These calculated values have been blurred a little, so none is exact

We ran approximate HSE06 on N on O's site next to Ti on Hf's site in polar orthorhombic HfO2 and found that its location of ε(-1/-2) above the valence band edge is 4 eV.